Surrogate-model predictions

| Formula | Theory | Remark | Work of separation [J/m2] |
|---|---|---|---|
| cubic PdCu$_3$(100) deposited on tetragonal LaOF(001) | surrogate r2SCAN+rVV10 | this method failed a lab check: work of separation | 0.79 |
| rock-salt TmN(100) deposited on tetragonal SrMoO$_4$(001) | surrogate r2SCAN+rVV10 | - | 0.7 |